Rb2AgSbS4 (P21/c, #14) / ML-r2SCAN+rVV10 / B_0: 21.9 GPa